Estimates from a network trained on simulations for possibly hypothetical materials

Compound & Space group & Theory & Interband ε2 (3 eV) \\
\hline
Hf2ScNb3Mo5 & P-3m1 & ML-DFT-r2SCAN & 19.5 \\
GeNbB & Pmmn & ML-DFT-r2SCAN & 19.7 \\
FFe6Ga12 & R-3 & ML-DFT-r2SCAN & 19.1 \\
HfCo2GeB & I4mm & ML-DFT-r2SCAN & 11.9 \\
AsSbSc10Se10 & C2/m & ML-DFT-r2SCAN & 5.89 \\
Ti2Ni2Rh & Immm & ML-DFT-r2SCAN & 25.1 \\
IrPt4Cu4 & I4/mmm & ML-DFT-r2SCAN & 12.0 \\
VPdNiGa & Fmm2 & ML-DFT-r2SCAN & 18.0 \\